| crystal | space group | system | functional | result |
|---|---|---|---|---|
| Ta$_2$Ir$_6$B (100) | Fm$\bar{3}$m | - | ML-r²SCAN | surface energy σ 2.6 J/m^2 |
| Y3Mn2C6 | P63/m | (0001) surface | ML-r²SCAN | r²SCAN adsorption energy of H -0.9 eV |